Rough figures, taken from calculations and perturbed at random

| Crystal | Space group | Case | Functional | Remark | Result |
|---|---|---|---|---|---|
| 2H-AlN | - | Ge on the Al sublattice directly beside the S_N substitutional defect | approximate HSE06 | - | ε(0/-1) above the valence band maximum 5.02 eV |
| diamond cubic Si | Fd-3m | complex of an extra Fe atom between lattice sites and In substituting for Si at nearest-neighbour separation | approximate HSE06 | - | complex binding energy with E_F at the valence band's top 0.45 eV |
| polar orthorhombic HfO2 | - | O vacancy beside Mg substituting for Hf | approximate HSE06 | the host may rearrange around Mg_Hf(0) | E_B (neutral) 6.6 eV |
| GaAs | F-43m | interstitial Ge atom, q = +2, zinc-blende | approximate r2SCAN | - | energy barrier for diffusion (excluding formation) (in all three dimensions) 1.24 eV |
| Al2O3 | C2/m | +1 state of F substituting O and migrating via a O vacancy, θ-phase | approximate r2SCAN | At the highest saddle the closed shell isn't the lowest electronic state | energy barrier for diffusion (excluding formation) (along [0 1 0]) 3.87 eV |
| ZnO | P63mc | Fe atom at an interstitial site with charge +2, wurtzite, unpaired electrons: 4 | approximate r2SCAN | - | migration barrier (within the (0 0 1) plane) 0.3 eV |
| wurtzite GaN | - | Al_Ga-Fe_Ga pair | approximate HSE06 | - | fixed-charge binding energy for Al_Ga(0) + Fe_Ga(-1) → Al_Ga–Fe_Ga(-1) 0.46 eV |
| BN | F-43m | interstitially diffusing Pd carrying total charge 0, zinc-blende | approximate r2SCAN | - | migration barrier (in all three dimensions) 2.69 eV |
| 4H-SiC | - | Al on Si's site next to P on C's site | approximate HSE06 | - | binding energy at E_F = the valence band's top 0.16 eV |
| HfZrO4 | Pc | W on Hf's site next to Y on Zr's site, an ordered alloy | approximate HSE06 | some electrons of W_Hf–Y_Zr(-4) may be the host's own | ε(-3/-4) above the valence band maximum 5.22 eV |
| hcp Ti | - | vacancy-mediated Ta_Ti (V_Ti partner) | approximate r2SCAN | - | energy barrier for diffusion (excluding formation) (in all three dimensions) 0.11 eV |
| hafnon, HfSiO4 | - | interstitially diffusing Zn with charge +2 | approximate r2SCAN | - | hopping barrier for long-range diffusion (along [0 0 1]) 0.01 eV |